These calculated values have been blurred a little, so none is exact

Task: estimate the approximate HSE06 result for K_i^+1 in ZnS (zinc-blende) (remark: The lowest form's or the saddle's largest moves, in the smaller cell and then in HSE06, add up to over 0.8 Å, so HSE06's value is less sure).
Answer: diffusion barrier (in all three dimensions) 0.51 eV

Task: estimate the approximate r2SCAN result for Ca-site Si with an adjacent Ca vacancy carrying total charge 0 in CaF2 (fluorite-type).
Answer: migration energy (in all three dimensions) 1.89 eV

Q: What does approximate r2SCAN give for the Ta interstitial with charge +2 in ZrO2 in P21/c (monoclinic, unpaired electrons: 1)?
A: The hopping barrier for long-range diffusion (along [1 0 1]) is 2.57 eV.

Task: estimate the approximate r2SCAN result for the H interstitial with charge -1 in bulk 2H-MoS2.
Answer: long-range migration barrier (within the (0 0 1) plane) 0.1 eV

Q: What does approximate r2SCAN give for Fe migration by the interstitial mechanism in GaSb in F-43m (zinc-blende, charge +1, unpaired electrons: 3) (remark: The search reached its limit of time before it had tried every likely hop, so a lower path is likelier than usual; The lowest form's or the saddle's largest moves, in the smaller cell and then in HSE06, add up to over 0.8 Å, so HSE06's value is less sure)?
A: The energy barrier for diffusion (excluding formation) (in all three dimensions) is 0.42 eV.

Q: What does approximate r2SCAN give for Si atom at an interstitial site carrying total charge +2 in GeO2 in P42/mnm (rutile) (remark: At the lowest form or the saddle a carrier is only weakly bound, and spreads over much of the supercell)?
A: The migration barrier (along [0 0 1]) is 1.89 eV.

Task: estimate the approximate r2SCAN result for interstitial Co atoms, q = +1 in germanium (unpaired electrons: 2) (remark: The search reached its limit of time before it had tried every likely hop, so a lower path is likelier than usual).
Answer: energy barrier for diffusion (excluding formation) (in all three dimensions) 0.67 eV

Q: What does approximate r2SCAN give for interstitial C diffusion in BN in P63/mmc (hexagonal, charge 0, unpaired electrons: 2)?
A: The rate-limiting migration barrier (within the (0 0 1) plane) is 0.56 eV.

Q: What does approximate r2SCAN give for H in interstitial configuration, q = -1 in Al2O3 in R-3c (corundum)?
A: The long-range migration barrier (in all three dimensions) is 1.03 eV.

Q: What does approximate r2SCAN give for the 0 state of interstitially diffusing Pd in ZnO in P63mc (wurtzite)?
A: The migration barrier (in all three dimensions) is 1.29 eV.

Q: What does approximate r2SCAN give for interstitial Zn atoms, q = +2 in Y2O3 (bixbyite)?
A: The migration enthalpy (in all three dimensions) is 0.83 eV.

Q: What does approximate HSE06 give for interstitial Ge diffusion in AlAs in F-43m (zinc-blende, charge +2)?
A: The rate-limiting migration barrier (in all three dimensions) is 1.9 eV.

Q: What does approximate r2SCAN give for the W_Ni-V_Ni pair in Ni (fcc)?
A: The migration barrier (in all three dimensions) is 1.55 eV.

Task: estimate the approximate r2SCAN result for the +1 state of the Br interstitial in wurtzite AlN (remark: In r2SCAN another form that isn't compact lies up to 0.2 eV below the one that the barrier counts from).
Answer: migration barrier (in all three dimensions) 1.98 eV